Values estimated by a neural network for possibly hypothetical materials (not simulated directly).

At the ML-r2SCAN+rVV10 level, Ge22Sb28S50 glass (at.%) (remark: a learned potential made the glass) shows an E_form of -0.2 eV/atom.
At the ML-HSE06 on a learned potential's paths level, migration of the oxygen vacancy in O2Zr [No. 61] (ion charge: -2, path: the easiest) shows an E_mig of 0.7 eV.